Surrogate-model predictions

* monoclinic hafnium dioxide, vacancy on the hafnium sublattice next to sodium substituting for hafnium (V_Hf–Na_Hf): ML-HSE06 (remark: shallow levels aren't counted) transition level ε(0/−) measured from the VBM 0.98 eV
* beta-gallia (space group C2/m), nitrogen substituting for oxygen next to molybdenum substituting for gallium (N_O–Mo_Ga): ML-estimated HSE06 (remark: shallow levels aren't counted) transition level ε(4+/2+) measured from the VBM 0.5 eV
* alpha-quartz silicon(IV) oxide, silicon-on-oxygen antisite next to aluminum substituting for silicon (Si_O–Al_Si): ML-estimated HSE06 (remark: shallow levels aren't counted) transition level ε(4+/3+) measured from the VBM 0.99 eV
* beta-carborundum, yttrium substituting for silicon next to phosphorus substituting for silicon (Y_Si–P_Si): ML-HSE06 (remark: shallow levels aren't counted) transition level ε(+/0) measured from the VBM 0.27 eV
* theta-aluminium oxide, silicon substituting for oxygen next to indium substituting for aluminum (Si_O–In_Al): ML-HSE06 (remark: shallow levels aren't counted) transition level ε(−/2−) measured from the VBM 4.95 eV
* monoclinic zirconium oxide, phosphorus substituting for oxygen next to nitrogen substituting for oxygen (P_O–N_O): ML-predicted HSE06 (remark: shallow levels aren't counted) transition level ε(0/2−) measured from the VBM 3.21 eV
* wurtzite gallium mononitride (space group P6_3mc), carbon interstitial next to hafnium substituting for gallium (C_i–Hf_Ga): estimated HSE06 (remark: shallow levels aren't counted) transition level ε(3+/2+) measured from the VBM 0.52 eV
* α-quartz GeO2 (space group P3121), Mn on Ge's site next to Sb on Ge's site: estimated HSE06 (remark: shallow levels aren't counted) transition level ε(0/−) measured from the VBM 5.34 eV